Zn3B7S13Cl (space group No. 161) was studied in ML-r2SCAN, where its hole mass equals 2.9 m_e.